FrRaHfSiF<sub>14</sub> (space group I4/mmm, tetragonal)
functional: ML-r2SCAN
density: 4.5 g/cm³